* monolayer ZrSe2 on 1T-TaSe2: ML-r2SCAN+rVV10 work per unit area to rigidly separate the interface 0.27 J/m^2
* ZrTe2/single-layer ZrNCl: ML-r2SCAN+rVV10 work per unit area to rigidly separate the interface 0.21 J/m^2
* KCdGaTe2 (Cmme): ML-r2SCAN+rVV10 effective mass of a hole (m*h) 0.48 m_e
* Au3Be on amorphous Al2O3: ML-DFT (r2SCAN) (remark: a learned potential made the glass) unrelaxed Wad 1.45 J/m^2